Estimates, from a fitted model

Here, Ce0.99Bi0.01Co1.85As2 has an ML-estimated phonon thermal conductivity of 6.1 W/m·K.